Output of a DFT surrogate for known or invented materials (not simulated directly)

With ML-r2SCAN+rVV10 with HSE06 band edges, we obtain for HfRu(100) on top of WS$_{2}$(0001) (remark: this method failed a lab check) an n-SBH of 0.61 eV.

Calculations on P6/mmm VB2(10-11) on P63mc BeO(11-20) with ML-r2SCAN+rVV10 with HSE06 band edges (remark: this method failed a lab check) yield an n-SBH of 4.91 eV.

Calculations on Al(110) on top of CaS(100), lattice match 2 with ML-r2SCAN+rVV10 with HSE06 band edges (remark: this method failed a lab check) yield an n-SBH of 0.79 eV.

With ML-r2SCAN+rVV10 with HSE06 band edges, we obtain for CuAu$_{3}$(110) on top of tetragonal ZrO$_{2}$(001) (remark: this method failed a lab check) an n-SBH of 1.35 eV.

With ML-r2SCAN+rVV10 with HSE06 band edges, we obtain for P-3m1 ZrTe2(0001) on Ia-3 Y2O3(110) (remark: this method failed a lab check) an n-SBH of 4.13 eV.

Calculations on CoSi$_{2}$(111) on top of rhombohedral LaAlO$_{3}$(10$\bar{1}$4) with ML-r2SCAN+rVV10 with HSE06 band edges (remark: this method failed a lab check) yield an n-SBH of 1.01 eV.

With ML-r2SCAN+rVV10 with HSE06 band edges, we obtain for Ti$_{2}$AlN(0001) on top of rhombohedral LaAlO$_{3}$(10$\bar{1}$4), lattice match 2 (remark: this method failed a lab check) an n-SBH of 0.81 eV.

Calculations on Fm-3m Pd(111) on I-42d CdSiAs2(110), fit 2 with ML-r2SCAN+rVV10 with HSE06 band edges (remark: this method failed a lab check) yield an n-SBH of 0.64 eV.

Calculations on Pmmn CuTe(001) on Pnma Li3PO4(101), fit 2 with ML-r2SCAN+rVV10 with HSE06 band edges (remark: this method failed a lab check) yield an n-SBH of 5.06 eV.

With ML-r2SCAN+rVV10 with HSE06 band edges, we obtain for Ag(111) on top of GaF$_{3}$(0001) (remark: this method failed a lab check) an n-SBH of 1.93 eV.

With ML-r2SCAN+rVV10 with HSE06 band edges, we obtain for Fe(110) on top of MgO(100) (remark: this method failed a lab check) an n-SBH of 3.20 eV.

With ML-r2SCAN+rVV10 with HSE06 band edges, we obtain for PrB$_{6}$(111) on top of InGaSb$_{2}$(001) [zincblende (100)] (remark: this method failed a lab check; 4f levels left out) an n-SBH of 0.12 eV.

Calculations on MoSi$_{2}$(001) on top of CaO(100) with ML-r2SCAN+rVV10 with HSE06 band edges (remark: this method failed a lab check) yield an n-SBH of 2.13 eV.

Calculations on PdCu$_{3}$(100) on top of hexagonal BN(0001) with ML-r2SCAN+rVV10 with HSE06 band edges (remark: this method failed a lab check) yield an n-SBH of 2.61 eV.

With ML-r2SCAN+rVV10 with HSE06 band edges, we obtain for V$_{3}$Sb(111) on top of RbYS$_{2}$(10$\bar{1}$4) (remark: this method failed a lab check) an n-SBH of 0.50 eV.

With ML-r2SCAN+rVV10 with HSE06 band edges, we obtain for Pd$_{2}$Si(10$\bar{1}$0) on top of ScF$_{3}$(110) (remark: this method failed a lab check) an n-SBH of 2.37 eV.